Surrogate-model predictions

4H-SiC in P63mc, F on C's site next to O on C's site / ML-predicted HSE06 (remark: shallow levels aren't counted) / transition level ε(+3/+5) measured from the VBM: 0.17 eV
2H-tungsten disulphide, complex formed by a substitutional silicon impurity at the tungsten site and an interstitial cobalt atom (Si<sub>W</sub>–Co<sub>i</sub>) / ML-HSE06 / binding energy of the complex (> 0 is attractive) for neutral pair from neutral constituents: 1.72 eV
monoclinic HfO2 in P21/c, As on Hf's site next to F on O's site / surrogate HSE06 (remark: shallow levels aren't counted) / transition level ε(0/+2) measured from the VBM: 3.01 eV
hexagonal lanthanum(III) oxide in P-3m1, no. 164, complex formed by a substitutional silicon impurity at the lanthanum site and a substitutional tin impurity at the lanthanum site (Si<sub>La</sub>–Sn<sub>La</sub>) / surrogate HSE06 / binding energy of the complex (> 0 is attractive) for Fermi energy at the conduction band edge: 0.56 eV
diamond (carbon), complex formed by a substitutional oxygen dopant and an interstitial fluorine atom (O<sub>C</sub>–F<sub>i</sub>) / surrogate HSE06 (remark: shallow levels aren't counted) / transition level ε(0/+1) measured from the VBM: 1.85 eV
bixbyite In2O3 in Ia-3, Sc on In's site next to interstitial N / ML-HSE06 / binding energy of the complex (> 0 is attractive) for Sc<sub>In</sub><sup>0</sup> + N<sub>i</sub><sup>+2</sup> -> (Sc<sub>In</sub>–N<sub>i</sub>)<sup>+2</sup>: 0.39 eV
α-aluminium oxide, complex formed by a substitutional beryllium impurity at the aluminum site and an interstitial nitrogen atom (Be<sub>Al</sub>–N<sub>i</sub>) / ML-predicted HSE06 / binding energy of the complex (> 0 is attractive) for Be<sub>Al</sub><sup>-1</sup> + N<sub>i</sub><sup>+1</sup> -> (Be<sub>Al</sub>–N<sub>i</sub>)<sup>0</sup>: 1.43 eV
ZnSe in F-43m, W migration by the interstitial mechanism, zinc-blende, charge +4 / estimated r2SCAN / migration barrier: 1.45 eV